{"formula": "AsCdSe₃Tl", "sg": "Pmn2₁", "xc": "ML-r2SCAN+rVV10", "effective mass of electrons [m_e]": 0.6}